Predictions of a model fitted to DFT for known or invented materials

Calculations on Ba8Bi15AsO48 (P1) with ML-r2SCAN yield a high-frequency relative permittivity of 4.3. With ML-r2SCAN, we obtain for a (0001)-oriented surface of Gd2Fe3O7 (P6_3/mmc) a work function of 3.7 eV. Calculations on Zn0.75Mg0.25Se/Hg0.4375Zn0.5625S0.4375Se0.4375Te0.125 on GaAs0.6875P0.3125(001) with ML-HSE06 with spin–orbit coupling (remark: this method failed a lab check) yield a VBO (Zn0.75Mg0.25Se − Hg0.4375Zn0.5625S0.4375Se0.4375Te0.125) of -0.5 eV. Calculations on interstitial P in Ba2BiSbO6 (C2/m) (in the growth that favours it most) with ML-r²SCAN with HSE06 band edges (remark: further charges may be stable) yield a defect formation energy with E_F halfway between the VBM and CBM of 5.6 eV. With ML-r²SCAN+rVV10, we obtain for AgMg(110)/KBr(110) (rock salt structure) (remark: this method failed a lab check) a work of separation of 0.4 J m⁻². Calculations on Pnma YF3(010) on Pbcn MgNb2O6(110) with ML-r²SCAN+rVV10 (remark: this method failed a lab check) yield a work of separation of 0.9 J m⁻². Calculations on a stack of two MnS2 monolayers with ML-r²SCAN+rVV10 (remark: this method failed a lab check) yield a work of separation of 0.30 J m⁻². With ML-r²SCAN+rVV10, we obtain for Cu3Te2Se (Cc) a modulus of rigidity of 11 GPa. Calculations on Ti in hcp Co at 700 K with ML-r2SCAN yield a free energy of grain boundary segregation of -0.3 eV. Calculations on Al0.1875Ga0.8125N/In0.125Al0.75Ga0.125N on Al0.1875Ga0.8125N(10−10) with ML-HSE06 with spin–orbit coupling (remark: this method failed a lab check) yield a CBO (In0.125Al0.75Ga0.125N − Al0.1875Ga0.8125N) of 0.2 eV. With ML-HSE06, we obtain for Nb2InAg2RuSe9 (P4/mmm) a predicted E_g of 0.0 eV. Calculations on a ZnxCd1−xSe (x = 0.0625)/CdSe1−xTex (x = 0.3125) heterostructure, coherently strained to (001)-oriented Zn0.125Cd0.875Se with ML-HSE06 with spin–orbit coupling (remark: this method failed a lab check) yield a CBO (CdSe0.6875Te0.3125 − Zn0.0625Cd0.9375Se) of 0.1 eV.